# Properties predicted by machine learning for known or invented materials (not first-principles results)

formula & method & remark & unrelaxed work of separation [J/m²] \\
\hline
IrSr on amorphous HfO2 with 2 O/nm² between them & ML-DFT (r2SCAN) & a learned potential made the glass & 2.69 \\
a-Al$_{2}$O$_{3}$–Ru$_{3}$Pt interface, interfacial oxygen 7 nm⁻² & ML-DFT (r2SCAN) & a learned potential made the glass & 1.52 \\